ML-r2SCAN+rVV10 predicts that the tetragonal ZrH2(101)/orthorhombic CaAg(111) interface, lattice match 3 (remark: this method failed a lab check) has an interface separation energy of 1.48 J/m².
ML-r2SCAN+rVV10 predicts that amorphous Si78Zr22 oxynitride with 46% N (remark: a learned potential made the glass) has a formation energy per atom of -2.14 eV per atom.
ML-HSE06 predicts that tetragonal Pt4GeSi in P4/mmm has a predicted VBM–CBM gap of 0.00 eV.
ML-r2SCAN and r2SCAN+rVV10 gives orthorhombic CsK3Mg6Pb2Br20 in Fddd a high-frequency dielectric constant of 3.25.
ML-r2SCAN+rVV10 gives tetragonal TcGa2Sn in P4_2/mnm a predicted VBM–CBM gap of 0.32 eV.
ML-r2SCAN+rVV10 gives amorphous Ge35S29Te36 (remark: a learned potential made the glass) a mass per unit volume of 4.41 g/cm^3.
ML-r2SCAN+U predicts that Cr2(PO4)3 in R-3 has a bare plasma frequency ωpl of 0.59 eV.
ML-r2SCAN gives an amorphous SiO2–HfO2 dielectric stack incorporating a layer of Dy–Hg–O with cation fractions of 50% Dy and 50% Hg (remark: a learned potential made the glass; this method failed a lab check; the HfO2 is largely crystalline) a ΔVt of -0.663 V.
ML-r2SCAN gives rhombohedral CdCr6Si8 in R-3 a bulk modulus of 129 GPa.
ML-r2SCAN gives trigonal Gd8BiAl7O24 in P3m1 a modulus of elasticity in shear of 107 GPa.
ML-HSE06 + SOC predicts that the interface of Hg0.375Mg0.625Se0.0625Te0.9375 with Hg0.125Cd0.875Se0.0625Te0.9375, (110) orientation, at the in-plane lattice constant of Hg0.4375Mg0.5625Te (remark: this method failed a lab check) has a valence-band edge of Hg0.375Mg0.625Se0.0625Te0.9375 above that of Hg0.125Cd0.875Se0.0625Te0.9375 of -0.27 eV.
ML-r2SCAN with HSE06 band edges predicts that the V_Se defect in orthorhombic SrB2Se6 in Cmce (in the growth regime where the defect forms most readily) (remark: further charges may be stable) has an E_form (EF at midgap) of 0.89 eV.
ML-r2SCAN predicts that Hf4Ir3Zn in I4/mmm has an enthalpy of formation of -0.81 eV per atom.
ML-r2SCAN gives orthorhombic V3WB8 in Immm a bare plasma frequency ωpl of 5.57 eV.
ML-r2SCAN+rVV10 predicts that LaYbSe3 in C2/m has a bulk modulus of 55 GPa.
ML-RPBE gives the (105) facet of tetragonal InCo8 in I4/mmm an adsorption energy of CH3 calculated with the RPBE functional of 0.72 eV.
ML-r2SCAN predicts that S in Al at 500 K has a grain boundary segregation free energy of -1.07 eV.
ML-r2SCAN predicts that a-Al2O3-TiO2-SrO-SiO2 (29 mol% Al2O3, 14.2 mol% SrO and 10.3 mol% SiO2, balance TiO2) (remark: a learned potential made the glass) has a predicted band gap including tail states of 3.28 eV.
ML-r2SCAN predicts that cubic ZrNi4Cd in F-43m has a bulk modulus of 180 GPa.
ML-r2SCAN+rVV10 predicts that monolayer SnS2 on Re(0001) has a work of adhesion W_adh for rigid separation of 6.51 J/m².
ML-HSE06 predicts that the (111) facet of cubic Sr2Sn in Fm-3m (from the bulk band edges) has an ionization potential of 2.77 eV.
ML-r2SCAN gives monoclinic Tb2IrZn in P2_1/m an unscreened plasma frequency ωp from the r²SCAN functional of 3.61 eV.
ML-r2SCAN+rVV10 with HSE06 band edges predicts that P-6m2 TaN(10-10) on Pna21 BeSiN2(100) (remark: this method failed a lab check) has an n-type SBH of 4.10 eV.
ML-r2SCAN with hybrid band edges predicts that an a-Ta0.8Si0.2O2.4/GaAs stack (remark: a learned potential made the glass; this method failed a lab check) has an electron barrier height of 1.24 eV.
ML-r2SCAN predicts that tetragonal HfRu2RhIn2 in P4/mmm has a predicted VBM–CBM gap of 0.00 eV.
ML-HSE06 + SOC gives the interface of InxGa1−xP (x = 0.9375) with MgSe, (001) orientation, at the in-plane lattice constant of Si0.03Ge0.97 (remark: this method failed a lab check) a conduction-band edge of MgSe above that of In0.9375Ga0.0625P of 0.63 eV.
ML-r2SCAN gives a-Ge0.65Ta0.35O1.92N0.17 (remark: a learned potential made the glass) a formation energy per atom of -2.28 eV per atom.
ML-HSE06 gives the (100) facet of orthorhombic Ba2LaGaS5 in Cmc2_1 (from the bulk band edges) an ionization potential of 5.36 eV.
ML-r2SCAN gives tetragonal Hf2CrB2 in P4/mbm a bare plasma frequency ωpl of 2.66 eV.
ML-r2SCAN+U gives rhombohedral NiTi3V2(PO4)6 in R3 a bulk modulus of 139 GPa.
ML-r2SCAN gives trigonal Nb6B in P-3m1 a modulus of elasticity in shear of 47.0 GPa.
ML-r2SCAN predicts that hexagonal Ce3CuSiS7 in P6_3 has a static relative permittivity of 15.6.